# Approximate values from a learned model for real and hypothetical materials

Compound & Space group & System & Method & Result \\
\hline
HfZrBiAs & P$\bar{6}$m2 & (0001) slab & ML-r2SCAN & work function 4.78 eV \\
Si$_{19}$As$_{4}$ & P3m1 & (01$\bar{1}$1) slab, from the bulk band edges & ML-HSE06 & ionization potential 5.13 eV \\
Rh$_{7}$Pd$_{6}$ & R$\bar{3}$m & (11$\bar{2}$0) slab & ML-r2SCAN & work function 4.80 eV \\
LaZrV$_{2}$C$_{3}$ & R$\bar{3}$m & (10$\bar{1}$7) slab & ML-r2SCAN & work function 2.83 eV \\